Approximate values from a learned model (not first-principles results).

Formula  Space group  System  Method  Result
monoclinic Ca5SrAu4  C2/m  -  ML-r²SCAN  Debye temperature TD 163 K
tetragonal Lu2MnO2Se2  P-4m2  -  ML-r²SCAN  predicted volume deformation potential of the minimum direct band gap 0.94 eV
orthorhombic Ca2LaPt2  Pnma  -  ML-r²SCAN  cohesive energy (E_coh) 4.83 eV atom⁻¹
tetragonal LaCuOS (lanthanum copper oxysulfide)  P4/nmm  (112) facet, from the bulk band edges  ML-r²SCAN  electron affinity (EA) 1.94 eV